| Formula | Symmetry | Case | Theory | Heat of solution from its element [eV] |
|---|---|---|---|---|
| cubic Pd | Fm$\bar{3}$m, cubic | dilute-limit Se incorporation | ML-r2SCAN | -0.06 |
| hexagonal C | P6$_3$/mmc, hexagonal | dilute-limit Cu incorporation | ML-r2SCAN+rVV10 | 6.87 |